1. HfO2 with an Ir3Y overlayer: ML-r2SCAN (remark: a learned potential made the glass) W_sep (unrelaxed) 3.04 J/m²
2. SiO2 with a crystalline AlV overlayer: ML-r2SCAN (remark: a learned potential made the glass) W_sep (unrelaxed) 1.16 J/m²
3. HfO2 with a MoTa overlayer, with 2 interfacial O atoms per nm²: ML-r2SCAN (remark: a learned potential made the glass) W_sep (unrelaxed) 3.12 J/m²
4. Al2O3 with a TaSi overlayer, with 7 interfacial O atoms per nm²: ML-r2SCAN (remark: a learned potential made the glass) W_sep (unrelaxed) 1.99 J/m²
5. ZrO2 with a crystalline IrMo overlayer: ML-r2SCAN (remark: a learned potential made the glass) W_sep (unrelaxed) 2.99 J/m²
6. largely disordered Pb3Ti on amorphous ZrO2: ML-r2SCAN (remark: a learned potential made the glass) W_sep (unrelaxed) 1.19 J/m²
7. ZrO2 with a Ca3Zn overlayer: ML-r2SCAN (remark: a learned potential made the glass) W_sep (unrelaxed) 3.35 J/m²
8. SiO2 with a FeW overlayer: ML-r2SCAN (remark: a learned potential made the glass) W_sep (unrelaxed) 1.81 J/m²